Estimated by a model fitted to DFT

compound & method & remark & W_sep [J/m²] \\
\hline
rhombohedral InF3(0001) on rhombohedral FeBO3(0001) & ML-predicted r2SCAN+rVV10 & - & 0.64 \\
P-4m2 InGaSb2(100) [zincblende (110)] on C2/m BaBiO3(010) & ML-predicted r2SCAN+rVV10 & - & 1.35 \\
fcc Al(110) on tetragonal Si3Ge(110) [diamond structure (100)] & ML-predicted r2SCAN+rVV10 & this method failed a lab check: work of separation & 1.93 \\
cubic CoSi(110) on B2 TbMg(110) & ML-predicted r2SCAN+rVV10 & - & 2.81 \\
Pm-3m BaNbO3(110) on Fm-3m Ag(110) & ML-predicted r2SCAN+rVV10 & - & 1.19 \\
Pnma TiSi(001) on R-3 BiI3(0001) & ML-predicted r2SCAN+rVV10 & this method failed a lab check: work of separation & 0.72 \\
P-4m2 InGaSb2(100) [zincblende (110)] on Pm-3m Na3OCl(100) & ML-predicted r2SCAN+rVV10 & - & 0.93 \\
Ta-terminated Ta2N(10−11)/TiAl(101) interface & ML-predicted r2SCAN+rVV10 & this method has passed no lab check, and failed one on pairs that react & 4.15 \\
α-Pt2Si(101) on hexagonal Be(10-11) & ML-predicted r2SCAN+rVV10 & - & 3.34 \\
tetragonal Ta2B(001) on cubic SrO(100) & ML-predicted r2SCAN+rVV10 & this method failed a lab check: work of separation & 1.24 \\
cubic RuS2(100) on stannite Ag2ZnSnS4(001) & ML-predicted r2SCAN+rVV10 & - & 0.78 \\
matlockite-type PbBrF(001) on tetragonal SnO(001) & ML-predicted r2SCAN+rVV10 & - & 0.21 \\
Heusler Co2MnGe(111) on hexagonal Ta2AlC(0001) & ML-predicted r2SCAN+rVV10 & - & 5.38 \\
tetragonal ZrS(001) on cubic SrPd2(110) & ML-predicted r2SCAN+rVV10 & - & 1.5 \\
Cmcm ZrSi2(010) on Fm-3m Yb(100) & ML-predicted r2SCAN+rVV10 & - & 2.85 \\
Pmmn Cu3Ge(100) on Fm-3m PtSn2(111) & ML-predicted r2SCAN+rVV10 & - & 1.49 \\